These calculated values have been blurred a little, so none is exact

1. hexagonal La2O3, F_O-Hf_La complex: approximate HSE06 (remark: a level of Hf_La(0) may be missing) pair binding energy at total charge +1 0.16 eV